Estimated by a model fitted to DFT

According to surrogate r²SCAN+rVV10, the SrTl(110) [Pm-3m]/GaN(11-20) [P6_3mc] interface (remark: this method failed a lab check: work of separation) has a work of separation per unit area of 1.3 J/m².